Sr₂CuY₂ in P-1; ML-r²SCAN; plasma frequency 1.64 eV
BaMg₅Sn₂ (011) in Immm; ML-r²SCAN; work function 2.60 eV
AgAu₃Sc₄O₈ in P6₃/mmc, N at the O position (NO); ML-r2SCAN with HSE06 band edges (remark: further charges may be stable); transition level above valence band (0/-1) 0.59 eV
indium bismuthide/3C-SiC(100); ML-r2SCAN with HSE06 band edges (remark: this method failed a lab check); electron barrier 0.52 eV
Ba₄FeP₁₀O₃₀ in Imm2; ML-r2SCAN+U; mean electron effective mass 23.6 m_e
Mn₄Tl₈I₃BrCl₁₂ in P2₁/c; ML-HSE06; estimated band gap 3.72 eV
Cu(111) on SnO2-ended BaSnO3(001) (cubic perovskite structure); ML-r2SCAN+rVV10 (remark: this method failed a lab check); work of separation 1.56 J/m²
lanthanum gallate/sodium niobate heterostructure, coherently strained to (001)-oriented NdGaO₃; an ML model of a dielectric-dependent hybrid+SOC (remark: this method failed a lab check); electron barrier from the first layer into the second -2.42 eV
RbMg₁₃S₇Se₇ in R3; ML-HSEsol; formation energy -1.43 eV/atom
IrPS in P2₁3, Ir monovacancy (VIr); ML-HSE06 (remark: further charges may be stable); transition level above valence band (+1/0) 0.83 eV
SbB3O6 in P63, Sb vacancy, in the growth that favours it most; ML-r2SCAN with HSE06 band edges (remark: further charges may be stable); formation energy with Fermi level in mid gap 2.25 eV
AgBi₅S₈ in F-43m; ML-r2SCAN+rVV10; hole mass 2.14 m_e